A fitted model's guesses for known or invented materials (not first-principles results)

formula  space group  case  functional  mean κ_lat at 300 K with no phonon–isotope scattering (r2SCAN phonon BTE) [W/m·K]
Sr3(BiO3)P  P63/mmc  -  ML-DFT (r2SCAN)  3.0
Cu2CdSiTe2Se2  P1, no. 1  temperature: 300  ML-DFT (r2SCAN)  3